Values estimated by a neural network (not simulated directly).

We ran ML-r2SCAN on Be3Y on amorphous ZrO2 (remark: a learned potential made the glass; this method failed a lab check) and found that its effective metal work function is 3.59 eV.
We ran ML-r2SCAN on N2O4 (11-23) [R-3c] (from the bulk band edges) and found that its IP is 7.31 eV.
We ran ML-r2SCAN on W-Pb-Al-Zr amorphous alloy (10 at.% Pb, 9 at.% Al and 7 at.% Zr, balance W) (remark: a learned potential made the glass; the modulus is about 15% above a fully relaxed glass's) and found that its modulus of elasticity is 153 GPa.
When W (110) on Sr-terminated SrSnO3 (010) (orthorhombic perovskite structure) is calculated with ML-r²SCAN+rVV10 with HSE06 band edges, the Schottky barrier height for electrons is -0.17 eV.
When LiLa2HO3 (015) [Immm] is calculated with ML-r2SCAN, the IP is 4.82 eV.
We ran ML-HSE06 + SOC on Al0.25Ga0.75P/Si0.125Ge0.875 on GaP(001) (remark: this method failed a lab check) and found that its VBO (Al0.25Ga0.75P − Si0.125Ge0.875) is -1.34 eV.
When the (010) facet of BiMgVO5 (bismuth magnesium vanadium oxide) [P2_1/c] (from the bulk band edges) is calculated with ML-r2SCAN, the IP is 7.94 eV.
When amorphous Si17Ge20Se50Te13 is calculated with ML-r²SCAN+D3 (remark: a learned potential made the glass), the estimated band gap E_g excluding band-tail states is 1.63 eV.
When Ga2SiO5 (10-1) [C2/c] is calculated with ML-r2SCAN, the IP is 7.85 eV.
When the Ca/ZnO (000-1) interface is calculated with ML-r2SCAN, the γ_int is -6.74 J/m².
We ran ML-r²SCAN with HSE06 band edges on the Zr6FeAl2/β-Ga2O3 (100) interface (remark: this method failed a lab check) and found that its Schottky barrier height for electrons is 0.09 eV.
When Sc2CuGe3 (scandium copper germanide) [I4_1/amd] is calculated with ML-r2SCAN, the B_0 is 99 GPa.
When Al alloyed with Au (T = 650 K) is calculated with ML-r2SCAN, the Gibbs energy of GB segregation is -0.44 eV.
We ran ML-r2SCAN on CoSi26C27 (110) [F-43m] and found that its E_surf is 3.06 J/m².
We ran ML-r²SCAN with HSE06 band edges on Mg incorporated on the Sc sublattice (Mg_Sc) in ScVO4 (scandium vanadium oxide) [I4_1/amd] (at the chemical potential limit most favorable to the defect) (remark: further charges may be stable) and found that its formation energy (E_F = E_g/2) is 1.08 eV.
We ran ML-HSE06 on CuHgPtO4 (copper mercury platinum oxide) [Imma] and found that its estimated band gap E_g is 2.04 eV.